Formula	Symmetry	Theory	Interband ε2 (1 eV)
MgMn6Ga8	#148	ML-r²SCAN	37.6